Rough figures, taken from calculations and perturbed at random

* monoclinic hafnium oxide, lutetium-carbon pair (Lu_Hf–C_O): approximate HSE (3+/2+) CTL below the CBM 2.87 eV
* corundum (alumina), zirconium-lanthanum pair (Zr_Al–La_Al): approximate HSE (remark: some electrons of La_Al–Zr_Al(-2) may be the host's own) (-/2-) CTL below the CBM -0.1 eV
* baddeleyite (zirconia), germanium-calcium pair (Ge_Zr–Ca_Zr): approximate HSE (remark: the host may rearrange around Ca_Zr–Ge_Zr(0)) (0/2-) CTL below the CBM 3.83 eV
* aluminum nitride, nitrogen–aluminum divacancy (V_N–V_Al): approximate HSE (3+/2+) CTL below the CBM 5.86 eV
* carbon (space group No. 227), magnesium–vacancy pair (V_C–Mg_C): approximate HSE (+/0) CTL below the CBM 4.73 eV